Task: estimate the ML-r²SCAN+rVV10 result for U$_{4}$S$_{8}$I$_{7}$F in C2/m.
Answer: average volume per atom 32.5 Å^3/atom

Task: estimate the ML-DFT (r2SCAN) result for PaSc$_{3}$Rh$_{3}$ in R3m.
Answer: ρ 8.21 g/cm³